# Estimates from a network trained on simulations for possibly hypothetical materials

## rhombohedral BaEr3Si2Sn8Ir6 [R-3m, No. 166]
ML-r2SCAN results
plasma frequency: 3.22 eV